These calculated values have been blurred a little, so none is exact.

Note that the approximate r2SCAN+rVV10 with HSE06 band edges barrier height for holes going from the bottom layer to the top layer for antimonene on InSe (remark: this method failed a lab check: barrier for holes) is about -1.47 eV.
With exchange and correlation described by approximate HSE06, the metastable charge-state transition level (+1/+2) under the CBM for a defect pair of an indium atom occupying a gallium lattice site and a nitrogen atom occupying an oxygen lattice site in beta-gallium oxide (C2/m, No. 12) is about 4.4 eV.
Here the barrier height for holes going from the bottom layer to the top layer for monolayer PtSTe stacked on monolayer In2Se3-oct (remark: unreliable, as it has next to no gap; this method failed a lab check: barrier for holes) is given by approximate r2SCAN+rVV10 with HSE06 band edges as about -2.28 eV.
For reference, the approximate HSE06 charge-state transition level (−2/−1) under the CBM for Cl on O's site next to Zr on Al's site in alpha-Al2O3 (R-3c) (remark: Cl_O–Zr_Al(-1) has rearranged away from the named sites; the host may rearrange around Cl_O–Zr_Al(-1); Cl_O–Zr_Al(-2) has rearranged away from the named sites; the host may rearrange around Cl_O–Zr_Al(-2)) is -0.12 eV.
